Task: estimate the ML-r²SCAN+rVV10 result for P63/mmc Ti2InN(10-10) on Pnma MoO3(100) (remark: this method failed a lab check).
Answer: separation work 1.64 J/m²